Surrogate-model predictions

Formula & Functional & Work of separation [J/m²] \\
\hline
LaTaO₄(100) (P2₁/c) with a K₂Pt(110) (Fm3̄m) overlayer & surrogate r2SCAN+rVV10 & 1.09 \\